# Predictions of a model fitted to DFT for possibly hypothetical materials (not calculations)

ML-r2SCAN+rVV10 predicts that the (110) surface of Ga2SbHg [Fm-3m] has a WF of 4.37 eV.

ML-DD-RSH-CAM predicts that an As-on-Si antisite (AsSi) in KSi2As2 [Immm] (remark: further charges may be stable) has a transition level ε(0/-) measured from the VBM of 1.30 eV.

ML-r2SCAN predicts that iron-niobium-phosphorus metallic glass (83 at.% Fe, 5 at.% Nb and 12 at.% P) (remark: a learned potential made the glass) has a mass per unit volume of 7.41 g/cm3.

ML-HSE06 predicts that a-Si26.1Sr15.3O41N17.6 (remark: a learned potential made the glass) has a predicted bandgap with tail states of 4.17 eV.